ML-r2SCAN with HSE06 band edges predicts that CoIn3 on diamond(001) (remark: this method failed a lab check) has an n-type barrier height of 4.4 eV.

ML-r2SCAN with HSE06 band edges gives the Na/4H-SiC(000-1) interface (remark: this method failed a lab check) an n-type barrier height of 3.0 eV.